hexagonal Ti(0001)/hexagonal K3Bi(0001)
functional: ML-r²SCAN+rVV10
remark: this method failed a lab check
work of separation per unit area: 1.01 J/m²